Surrogate-model predictions

Crystal & Method & Remark & Work of separation [J/m²] \\
\hline
tetragonal SnO$_2$ (100) covered by orthorhombic LiC (101) & ML-r2SCAN+rVV10 & - & 0.87 \\
cubic Cs$_2$PbCl$_6$ (110) covered by hexagonal Cr$_2$AlC (0001) & ML-r2SCAN+rVV10 & this method failed a lab check: work of separation & 1.92 \\
cubic OsSi (110) covered by orthorhombic TiSi (001) & ML-r2SCAN+rVV10 & this method failed a lab check: work of separation & 3.79 \\
K2NiF4-type Ba$_2$ZrS$_4$ (001) covered by tetragonal TaAs (001) & ML-r2SCAN+rVV10 & this method failed a lab check: work of separation & 0.3 \\
β-Ta$_2$N (0001) covered by cubic TiW (110) [bcc (110)] & ML-r2SCAN+rVV10 & - & 5.31 \\
cubic CaO (100) covered by cubic ScAl$_3$ (110) & ML-r2SCAN+rVV10 & this method failed a lab check: work of separation & 0.95 \\
L12 Ni$_3$Si (110) covered by ε-Ni$_3$N (10$\bar{1}$1) & ML-r2SCAN+rVV10 & - & 4.46 \\
hexagonal WN (0001) covered by face-centered cubic Pt (110) & ML-r2SCAN+rVV10 & - & 5.96 \\
tetragonal Mo$_3$B$_2$ (100) covered by cubic LaPb$_3$ (100) & ML-r2SCAN+rVV10 & - & 2.49 \\
trigonal Ag$_2$BaS$_2$ (0001) covered by 3C-Ag (111) & ML-r2SCAN+rVV10 & this method failed a lab check: work of separation & 1.14 \\
orthorhombic CaTiO$_3$ (001) covered by cubic SrPd$_2$ (110) & ML-r2SCAN+rVV10 & this method failed a lab check: work of separation & 1.34 \\
In (101) deposited on PdCoO$_2$ (01$\bar{1}$1) (delafossite structure) & ML-r2SCAN+rVV10 & this method has passed no lab check, and failed one on pairs that react & 2.02 \\
cubic Si (111) covered by rhombohedral Sr$_2$NI (0001) & ML-r2SCAN+rVV10 & - & 0.66 \\
tetragonal CdSnAs$_2$ (101) covered by ζ-Fe2N-type W$_2$C (101) & ML-r2SCAN+rVV10 & this method failed a lab check: work of separation & 2.8 \\
Pmmn Ag3Sn(001) on P42/mnm SnO2(101) & ML-r2SCAN+rVV10 & this method failed a lab check: work of separation & 1.13 \\
tetragonal CdSnP$_2$ (110) covered by orthorhombic LaInO$_3$ (100) & ML-r2SCAN+rVV10 & - & 1.23 \\